Estimates for ideal, clean interfaces

Q: What does surrogate r2SCAN+rVV10 give for a film of hexagonal ZnS(0001)A on cubic Si(111)?
A: The work of separation per unit area is 1.58 J/m².

Q: What does surrogate r2SCAN+rVV10 give for a film of W(110) [Im-3m] on tetragonal PrOBr(001) (remark: this method failed a lab check: work of separation)?
A: The work of separation per unit area is 0.52 J/m².

Task: estimate the surrogate r2SCAN+rVV10 result for a film of cubic Mg2Sn(110) on orthorhombic BeSiN2(010).
Answer: work of separation per unit area 1.24 J/m²

Task: estimate the surrogate r2SCAN+rVV10 result for Pnma Sb2Se3(100) on Fm-3m KH(100).
Answer: work of separation per unit area 0.25 J/m²

Q: What does surrogate r2SCAN+rVV10 give for a film of orthorhombic BaH2(001) on orthorhombic CaBr2(100)?
A: The work of separation per unit area is 0.54 J/m².

Q: What does surrogate r2SCAN+rVV10 give for a film of W(100) [Im-3m] on orthorhombic NiGe(001)?
A: The work of separation per unit area is 4.24 J/m².

Q: What does surrogate r2SCAN+rVV10 give for Pm-3m NiAl(111) on P6/mmm ThNi2(10-11)?
A: The work of separation per unit area is 3.42 J/m².

Q: What does surrogate r2SCAN+rVV10 give for a film of orthorhombic FeAl6(111) on orthorhombic Ni2Si(100)?
A: The work of separation per unit area is 3.81 J/m².

Task: estimate the surrogate r2SCAN+rVV10 result for a film of orthorhombic TiB(101) on cubic VH2(111).
Answer: work of separation per unit area 3.44 J/m²

Q: What does surrogate r2SCAN+rVV10 give for a film of hexagonal YCu5(0001) on cubic BaF2(111) (remark: this method failed a lab check: work of separation)?
A: The work of separation per unit area is 0.81 J/m².

Q: What does surrogate r2SCAN+rVV10 give for I4/mcm Cr5B3(101) on I41/amd Sn(110)?
A: The work of separation per unit area is 2.88 J/m².

Task: estimate the surrogate r2SCAN+rVV10 result for a film of cubic NaI(100) on rhombohedral Ga3PO7(11-20).
Answer: work of separation per unit area 1.06 J/m²